Estimates for ideal, clean interfaces

PtF4(010) [Fdd2] deposited on La4Ti3O12(01-12) [R-3] by ML-r2SCAN+rVV10 → work of separation W_sep 1.59 J/m^2
Co(111) [Fm-3m] deposited on Pa(101) [I4/mmm] by ML-r2SCAN+rVV10 → work of separation W_sep 5.07 J/m^2
P-3m1 Nd2O3(01-11) on Fdd2 PdF4(110) by ML-r2SCAN+rVV10 → work of separation W_sep 2.86 J/m^2
SnS(100) [Pnma] deposited on Ca4As2O(101) [I4/mmm] by ML-r2SCAN+rVV10 → work of separation W_sep 0.77 J/m^2
W(100) [Im-3m] deposited on Zr(10-11) [P63/mmc] by ML-r2SCAN+rVV10 → work of separation W_sep 5.68 J/m^2
Y3Ge5(010) [Fdd2] deposited on Ta2C(01-11) [P-3m1] by ML-r2SCAN+rVV10 → work of separation W_sep 2.42 J/m^2
BeO2H2(001) [P212121] deposited on SnF3(100) [Fm-3m] by ML-r2SCAN+rVV10 → work of separation W_sep 0.88 J/m^2
SiO2(100) [P41212] deposited on BeTe(110) [F-43m] by ML-r2SCAN+rVV10 → work of separation W_sep 1.84 J/m^2
TiC(100) [Fm-3m] deposited on PrN(100) [Fm-3m] by ML-r2SCAN+rVV10 (remark: this method failed a lab check: work of separation) → work of separation W_sep 1.18 J/m^2
Fm-3m Rh2P(110) on R-3m KNdTe2(10-14) by ML-r2SCAN+rVV10 (remark: this method failed a lab check: work of separation) → work of separation W_sep 1.2 J/m^2
Pm-3m YAg(100) on Pm-3m Ti3InN(111) by ML-r2SCAN+rVV10 → work of separation W_sep 2.9 J/m^2
La(001) coating on Ta-terminated Ta2N(0001) by ML-r2SCAN+rVV10 (remark: this method has passed no lab check, and failed one on pairs that react) → work of separation W_sep 2.96 J/m^2
I4/m Hf5Te4(100) on Fm-3m NaBr(110) by ML-r2SCAN+rVV10 (remark: this method failed a lab check: work of separation) → work of separation W_sep 0.31 J/m^2
La(001) coating on V-terminated V2AlC(0001) by ML-r2SCAN+rVV10 (remark: this method has passed no lab check, and failed one on pairs that react) → work of separation W_sep 2.83 J/m^2
Ca(001) on CoSi2(111) (fluorite structure) by ML-r2SCAN+rVV10 (remark: this method has passed no lab check, and failed one on pairs that react) → work of separation W_sep 2.57 J/m^2
NbGe2(0001) [P6222] deposited on MgTiO3(01-12) [R-3] by ML-r2SCAN+rVV10 (remark: this method failed a lab check: work of separation) → work of separation W_sep 1.29 J/m^2
ScRh3(110) [Pm-3m] deposited on BN(0001) [P63/mmc] by ML-r2SCAN+rVV10 (remark: this method failed a lab check: work of separation) → work of separation W_sep 0.91 J/m^2
PbTi3O7(001) [P21/m] deposited on LuTaO4(010) [P2/c] by ML-r2SCAN+rVV10 → work of separation W_sep 1.21 J/m^2
TmAu(110) [Pm-3m] deposited on Te(10-10) [P3121] by ML-r2SCAN+rVV10 (remark: this method failed a lab check: work of separation) → work of separation W_sep 1.83 J/m^2
LaBi(100) [Fm-3m] deposited on Ag2BaGeS4(001) [I-42m] by ML-r2SCAN+rVV10 (remark: this method failed a lab check: work of separation) → work of separation W_sep 0.98 J/m^2
HgIn(10-14) [R-3m] deposited on Ru(10-10) [P63/mmc] by ML-r2SCAN+rVV10 → work of separation W_sep 2.82 J/m^2
I4/mcm CoSn2(110) on C2/c CaAl4O7(100) by ML-r2SCAN+rVV10 (remark: this method failed a lab check: work of separation) → work of separation W_sep 0.68 J/m^2
ThIr5(0001) [P6/mmm] deposited on WB2(0001) [P63/mmc] by ML-r2SCAN+rVV10 → work of separation W_sep 6.83 J/m^2
Sr2B2O5(100) [P21/c] deposited on CaCrO4(110) [I41/amd] by ML-r2SCAN+rVV10 → work of separation W_sep 0.65 J/m^2